Machine-learning estimates, not calculations

SiC in F-43m, As migration by the vacancy mechanism, 3C, on C's site, paired with a vacancy of C, charge +3 by ML-HSE06 hybrid DFT → migration barrier 6.55 eV